# A fitted model's guesses for materials that may not exist (not calculations)

We ran ML-r2SCAN+rVV10 on Ba6TeSe5 (space group C2/m) (at 300 K) and found that its κ_lat without phonon-isotope scattering is 5.0 W m-1 K-1.

When Ca3P2O8 (space group R-3, No. 148) (calculated at 300 K) is calculated with ML-r2SCAN, the κ_lat without phonon-isotope scattering is 1.59 W m-1 K-1.

When LiSiSe2 (space group P2/m) (at 300 K) is calculated with ML-r2SCAN, the κ_lat without phonon-isotope scattering is 1.64 W m-1 K-1.

When PbSrGeO4 (space group P2_12_12_1, No. 19) (calculated at 300 K) is calculated with ML-r2SCAN, the κ_lat without phonon-isotope scattering is 1.48 W m-1 K-1.

When RuSnSeO6 (space group P2_1/m, No. 11) (calculated at 300 K) is calculated with ML-r2SCAN, the κ_lat without phonon-isotope scattering is 8.9 W m-1 K-1.

We ran ML-r2SCAN on SnMgIn2O6 (space group R3, No. 146) (calculated at 300 K) and found that its κ_lat without phonon-isotope scattering is 11.1 W m-1 K-1.

We ran ML-r2SCAN+rVV10 on Ga8Se9 (space group P3m1, No. 156) (calculated at 300 K) and found that its κ_lat without phonon-isotope scattering is 11.1 W m-1 K-1.

We ran ML-r2SCAN on NbTmO4 (space group I4_1/amd, No. 141) and found that its direction-averaged phonon thermal conductivity of the isotopically pure crystal at room temperature from the Boltzmann transport equation with r2SCAN is 5.4 W m-1 K-1.